Neural-network predictions for possibly hypothetical materials (not first-principles results):

We ran ML-hybrid DFT (HSE06) on Hg$_{4}$BeTe$_{5}$ [No. 82] and found that its refractive index is 3.3.
We ran ML-r²SCAN+U and HSE06 on Ba$_{4}$Mo$_{2}$O$_{13}$ [No. 1] and found that its refractive index is 1.8.
We ran ML-r²SCAN and r²SCAN+rVV10 on RbAuO [No. 139] and found that its refractive index is 1.9.
When CuGa$_{2}$LiSe$_{2}$ [No. 119] is calculated with ML-hybrid DFT (HSE06), the refractive index is 2.9.
We ran ML-hybrid DFT (HSE06) on Na$_{2}$YScTe$_{4}$ [No. 164] and found that its refractive index is 2.6.
We ran ML-hybrid DFT (HSE06) on HgZnSnS$_{4}$ [No. 82] and found that its refractive index is 2.4.
When SrLaGaSnO$_{6}$ [No. 7] is calculated with ML-hybrid DFT (HSE06), the refractive index is 2.0.
When Sr4Ti3Ge3Ru2O19 [Imm2] is calculated with ML-DFT (r2SCAN), the refractive index is 2.3.
When Li$_{5}$TiN$_{3}$ [No. 44] is calculated with ML-DFT (r2SCAN), the refractive index is 2.2.
When CrS(SH) [No. 31] is calculated with ML-HSE06, on the structure from r²SCAN+U, of the electrons alone, at long wavelengths, the refractive index is 2.8.
We ran ML-HSE06, of the electrons alone, at long wavelengths on Zr$_{3}$GeO$_{8}$ [No. 121] and found that its refractive index is 2.1.
We ran ML-r²SCAN+U and HSE06 on Mn(SeO$_{2}$)$_{2}$(NbF$_{6}$)$_{2}$ [No. 11] and found that its refractive index is 1.56.